Surrogate-model predictions

ScRh3(100) on a Ca(111) substrate by ML-predicted r²SCAN+rVV10 -> work per unit area to separate the interface into two free surfaces 3.16 J/m2